Estimates for ideal, clean interfaces

{"formula": "Co2Si(001)/Sm2O2S(01-11) junction", "xc": "ML-predicted r2SCAN+rVV10", "remark": "this method failed a lab check: work of separation", "interface separation energy [J/m2]": 1.35}
{"formula": "Pnnm NiSb2(010) on P-62m Pd2Si(11-21)", "xc": "ML-predicted r2SCAN+rVV10", "interface separation energy [J/m2]": 1.54}
{"formula": "Fe(110)/MgTa2O6(100) junction", "xc": "ML-predicted r2SCAN+rVV10", "remark": "this method failed a lab check: work of separation", "interface separation energy [J/m2]": 1.7}
{"formula": "CoSn(10-10)/Sr2Nb5O9(001) junction", "xc": "ML-predicted r2SCAN+rVV10", "interface separation energy [J/m2]": 1.53}
{"formula": "Rh(111)/YbSi2(10-11) junction", "xc": "ML-predicted r2SCAN+rVV10", "interface separation energy [J/m2]": 3.81}
{"formula": "NbIr3(100)/Ni3Sn4(001) junction", "xc": "ML-predicted r2SCAN+rVV10", "interface separation energy [J/m2]": 3.82}
{"formula": "Ba3Nb2O8(0001)/K2Te(111) junction", "xc": "ML-predicted r2SCAN+rVV10", "interface separation energy [J/m2]": 0.75}
{"formula": "Ni3Ge(111)/Pb(100) junction", "xc": "ML-predicted r2SCAN+rVV10", "interface separation energy [J/m2]": 1.87}
{"formula": "DyH2(110)/HoTl(111) junction", "xc": "ML-predicted r2SCAN+rVV10", "interface separation energy [J/m2]": 1.51}
{"formula": "TbMg(110)/Gd2BiO2(001) junction", "xc": "ML-predicted r2SCAN+rVV10", "interface separation energy [J/m2]": 2.02}
{"formula": "Pbca PdS2(001) on F-43m GaAs(110)", "xc": "ML-predicted r2SCAN+rVV10", "interface separation energy [J/m2]": 0.28}
{"formula": "R-3c AlF3(11-20) on R-3m TlSbTe2(0001)", "xc": "ML-predicted r2SCAN+rVV10", "interface separation energy [J/m2]": 0.25}
{"formula": "AcOBr(001)/BeF2(10-11) junction", "xc": "ML-predicted r2SCAN+rVV10", "interface separation energy [J/m2]": 0.68}
{"formula": "I4/mmm In(101) on P42/mnm GeO2(110)", "xc": "ML-predicted r2SCAN+rVV10", "remark": "this method failed a lab check: work of separation", "interface separation energy [J/m2]": 0.84}
{"formula": "Pm-3m YAg(111) on Fm-3m Co(111)", "xc": "ML-predicted r2SCAN+rVV10", "interface separation energy [J/m2]": 2.85}
{"formula": "YCo5(11-21)/Ge(100) junction", "xc": "ML-predicted r2SCAN+rVV10", "remark": "this method failed a lab check: work of separation", "interface separation energy [J/m2]": 2.82}